Approximate values: calculated results with some random noise added.

The approximate HSE06 hybrid DFT data give the pairing energy ((Al_Mg-Li_Mg)[+] from Al_Mg[+] + Li_Mg[0], energy cost of separating the pair) for the (Li_Mg + Al_Mg) complex in rock-salt MgO as about 0.1 eV.
Turning to the (O_i + Ga_In) complex in bixbyite In2O3 (remark: Ga_In–O_i(-2) is lower with its parts further apart; at or just beyond a band edge in HSE06), the approximate HSE06 hybrid DFT transition level (0/2-) above Ev amounts to about 2.63 eV.
The Schottky barrier to the valence band obtained with approximate r2SCAN+rVV10 with HSE06 band edges for tetragonal CuAl2(110) on a trigonal SrZn2As2(0001) substrate (remark: this method failed a lab check: a barrier's change between two metals on one substrate) is 0.2 eV.
[approximate r2SCAN meta-GGA] The lowest energy found relative to the nearest-neighbour configuration for defects 3.86 Å apart in charge state +2 for F on O's site next to Hf on Al's site in alpha-Al2O3 (R-3c) is about -0.09 eV.
Going by approximate HSE06 + SOC, the segregation energy with respect to a bulk site for antimony substituted for silicon at site 1 (next to 1 Ge and 3 Si) in atomic plane 4 of wide sample 6 of an amorphous Ti0.50(Si,Ge)0.50 contact on Si0.5Ge0.5 should be about -0.7 eV.
Evaluating the pairing energy (neutral defects, energy cost of separating the pair) for the (V_Ti + V_O) complex in anatase TiO2 (remark: the host may rearrange around v_O–v_Ti(0); the host may rearrange around v_Ti(0)) with approximate HSE06 hybrid DFT gives 4.84 eV.
